- LiBaAgAs2(001) slab (space group #119): an ML model of the study of adsorption in HSE06+D4 (starting from r2SCAN+rVV10's structures) E_ads of CH3 (HSE06+D4) 0.84 eV
- Li8YMg8Sc7F48 (space group #160): ML-r²SCAN CBM effective mass 28 m0
- La16Mg7Ge10C2 (space group #99), Mg–La antisite pair, charge: 0: ML-r²SCAN site-exchange energy for two neighboring atoms 0.99 eV
- ScZn2In (space group Fm-3m), Zn migration by the interstitial mechanism, path: the easiest: ML-r2SCAN on a learned potential's paths E_mig 0.05 eV
- Pt2P2S6(001) slab (space group #14): ML-r2SCAN+rVV10 valence band maximum below the vacuum level 6.15 eV
- Zn5In2Te8 (space group #5): ML-HSE06 estimated bandgap energy 1.71 eV
- CaAlCoB6 (space group Imm2), (010) surface: ML-r²SCAN workfunction 3.94 eV
- Sr2YTaO6 (space group P21/c), (001) surface: ML-r²SCAN valence band maximum below the vacuum level 4.77 eV
- ordered K0.25Li0.75NH2 (space group #82): ML-r²SCAN (remark: without LO-TO splitting) highest optical phonon frequency at Γ 3560 cm⁻¹
- W(110) on LaAlO3(11−20) (rhombohedral perovskite structure): ML-r2SCAN+rVV10 (remark: this method failed a lab check) reversible work per unit area to separate the interface into two free surfaces 1.88 J/m2
- a-In-Al-Si-O (cation ratio In:Al:Si = 51:39:10): ML-r²SCAN (remark: a learned potential made the glass) static relative permittivity εr 11.7
- AuSb15Si16Zr48 (space group #1): ML-r2SCAN+rVV10 estimated bandgap energy 0.00 eV